Approximate values from a learned model for known or invented materials (not first-principles results):

[ML-r²SCAN] (011)-oriented Sr₂Cu₇Si₂AgC₃Se₉ surface in No. 69: workfunction = 4.80 eV
[ML-HSE06] Al₂SiB₂ in No. 185: estimated VBM–CBM gap = 0.18 eV
[ML-r²SCAN+rVV10] amorphous FeH (atomic ratio Fe:H = 55:45, mass density 1.373 g cm⁻³) (remark: a learned potential made the glass): elastic modulus (E) = 86 GPa
[ML-r²SCAN with hybrid band edges] Si₀.₉P₀.₁O₂.₀₅/InGaAs₂ (remark: a learned potential made the glass; this method failed a lab check): electron tunneling barrier = 4.61 eV
[ML-r²SCAN+rVV10] amorphous Hf–Ca–Ti–O (20.4 at.% Hf, 9.5 at.% Ca, 6.6 at.% Ti and 63.5 at.% O) (remark: a learned potential made the glass): elastic modulus (E) = 119 GPa
[ML-r²SCAN] Ga₁₁CuMg₁₇ in No. 8: estimated VBM–CBM gap = 0.00 eV
[ML-r²SCAN+U, with HSE06's ε∞] Ti₂PbO₅ in No. 12: static dielectric constant κ = 47.2
[ML-r²SCAN+rVV10 with HSE06 band edges] P-6m2 WN(0001)/P-6m2 InSe(0001) (remark: this method failed a lab check): Schottky barrier to the conduction band = 0.51 eV
[ML-r²SCAN] NdBa₂SbO₆ in No. 12, interchange of one Ba atom and one Nd atom, charge: 0: energy cost of swapping two nearby atoms = 2.19 eV
[ML-r²SCAN with HSE06 band edges] GaN in No. 186, point defect Si_N (remark: further charges may be stable): (+/0) CTL above the VBM = 1.24 eV
[ML-r²SCAN] amorphous Y84B11Si5 (remark: a learned potential made the glass): energy of formation ΔE_f = -0.02 eV/atom
[ML-r²SCAN+rVV10 with HSE06 band edges] Fm-3m Li₂S(111)/P6₃/mmc BN(0001) junction: valence band discontinuity ΔE_v (positive if higher in Li₂S) = 1.75 eV